{"formula": "(101)-oriented K2SeS4 surface", "sg": "Pnma", "xc": "ML-r²SCAN+D4", "surface energy σ [J/m2]": 0.23}
{"formula": "P-31m PbSb2O6(11-20) on Fdd2 PtF4(010)", "xc": "ML-r²SCAN+rVV10", "remark": "this method failed a lab check", "separation work [J/m2]": 1.08}
{"formula": "Sb3AsPd6Ru4", "sg": "R-3m", "case": "(0001) surface", "xc": "ML-r²SCAN+rVV10", "E_vac − EF [eV]": 4.77}
{"formula": "MgBr2(0001)/Cu2CdSnS4(001) heterostructure", "xc": "ML-r²SCAN+rVV10 with HSE06 band edges", "barrier height for holes going from MgBr2 to Cu2CdSnS4 [eV]": -2.76}
{"formula": "Tl2NaIrF6", "sg": "Fm-3m", "xc": "ML-DFT-r2SCAN", "mh* [m0]": 15.2}
{"formula": "NaHoS2", "sg": "Fd-3m", "xc": "ML-r²SCAN+rVV10", "compression modulus [GPa]": 55}
{"formula": "(11-21)-oriented RhAgAs surface", "sg": "P-62m", "xc": "ML-RPBE", "DFT-RPBE CO adsorption energy [eV]": -1.37}
{"formula": "NiAl(110) on NaTaO3(001)", "xc": "ML-r²SCAN+rVV10", "remark": "this method failed a lab check", "ideal work of separation (W_sep) [J/m2]": 1.01}
{"formula": "Si0.0625Ge0.9375/Ge0.90625Sn0.09375 interface, pseudomorphic on GaAs(001)", "xc": "ML-HSE06+SOC", "remark": "this method failed a lab check", "barrier height for electrons going from Si0.0625Ge0.9375 to Ge0.90625Sn0.09375 [eV]": -0.10}
{"formula": "Cs9Na3In4I16", "sg": "Pmmn", "xc": "ML-DFT-HSE06", "estimated VBM–CBM gap [eV]": 2.89}
{"formula": "(0001)-oriented Sr3GaN3 surface", "sg": "P63/m", "xc": "ML-r²SCAN+rVV10", "ionization energy [eV]": 3.69}
{"formula": "amorphous SiO2/HfO2 interface modified by an oxide layer of 75 at.% Na and 25 at.% La on a cation basis", "xc": "ML-DFT-r2SCAN", "remark": "a learned potential made the glass; this method failed a lab check; the HfO2 is largely crystalline", "shift in threshold voltage [V]": -1.415}
{"formula": "amorphous Al2O3-SiO2-MgO (37.7 mol% SiO2 and 17.4 mol% MgO, balance Al2O3)", "xc": "an ML model of a learned potential", "density (d) [g cm⁻³]": 2.71}
{"formula": "columbite-type ZnV2O6", "case": "Cl_O center", "xc": "ML-DFT-HSE06", "remark": "further charges may be stable", "(0/+1) charge transition level above the VBM [eV]": 2.27}
{"formula": "amorphous As5S20Se54Si21", "xc": "ML-r²SCAN+rVV10", "remark": "a learned potential made the glass", "formation energy relative to the pure elements [eV per atom]": -0.30}
{"formula": "In4B6Pd10Se5S15", "sg": "Ccce", "case": "V_B center, at the chemical potential limit most favorable to the defect", "xc": "ML-r²SCAN with HSE06 band edges", "remark": "further charges may be stable", "defect formation energy at mid-gap [eV]": 2.00}
{"formula": "CuZn(110) on Hf-terminated SrHfO3(010)", "xc": "ML-r²SCAN+rVV10 with HSE06 band edges", "ΦBn [eV]": 2.62}
{"formula": "LaMn2GeC", "sg": "Cmcm", "xc": "ML-DFT-r2SCAN", "formation energy from the elements [eV per atom]": -0.39}
{"formula": "O-doped Cu at 650 K", "xc": "ML-DFT-r2SCAN", "Gibbs energy of GB segregation [eV]": -0.83}
{"formula": "amorphous B72Ti18Al10 oxide", "xc": "ML-DFT-r2SCAN", "remark": "a learned potential made the glass", "DC dielectric constant": 5.70}
{"formula": "amorphous Mo79Ni21", "xc": "ML-DFT-r2SCAN", "remark": "a learned potential made the glass", "mass per unit volume [g cm⁻³]": 9.88}
{"formula": "Er2MoO6", "sg": "C2/c", "xc": "ML-r²SCAN and HSE06", "high-frequency dielectric constant ε∞": 4.23}
{"formula": "ReSi/α-Ga2O3(0001) interface", "xc": "ML-r²SCAN with HSE06 band edges", "remark": "this method failed a lab check", "ΦBn [eV]": 0.49}
{"formula": "(010)-oriented AgGaOSe surface", "sg": "Cc", "xc": "ML-r²SCAN+rVV10", "ionization energy [eV]": 5.96}
{"formula": "amorphous SiO2-Al2O3-MgO (18.3 mol% Al2O3 and 11.8 mol% MgO, balance SiO2)", "xc": "ML-DFT-r2SCAN", "remark": "a learned potential made the glass", "energy of formation (E_form) [eV per atom]": -2.97}
{"formula": "wakefieldite (YVO4)", "xc": "ML-DFT-r2SCAN", "me* [m0]": 1.17}
{"formula": "WPd on amorphous ZrO2", "xc": "ML-DFT-r2SCAN", "remark": "a learned potential made the glass; this method failed a lab check", "effective gate work function φm,eff [eV]": 4.33}
{"formula": "In0.5625Al0.4375As0.9375Sb0.0625/Hg0.25Mg0.75S0.3125Se0.6875 interface, pseudomorphic on InP(001)", "xc": "ML-HSE06+SOC", "remark": "this method failed a lab check", "barrier height for holes going from In0.5625Al0.4375As0.9375Sb0.0625 to Hg0.25Mg0.75S0.3125Se0.6875 [eV]": 1.23}
{"formula": "Ba4Zn6P3H3O15", "sg": "C2", "xc": "ML-r²SCAN+rVV10", "estimated VBM–CBM gap [eV]": 3.47}
{"formula": "Sn14TeSeO32", "sg": "P1", "xc": "ML-DFT-HSE06", "estimated VBM–CBM gap [eV]": 1.78}
{"formula": "(110)-oriented TlGaTe2 surface", "sg": "I-42d", "xc": "ML-r²SCAN+rVV10", "ionization energy [eV]": 5.12}
{"formula": "NaHCrO4·H2O", "sg": "Cc", "case": "(010) surface, from the bulk band edges", "xc": "ML-DFT-HSE06", "ionization energy [eV]": 8.29}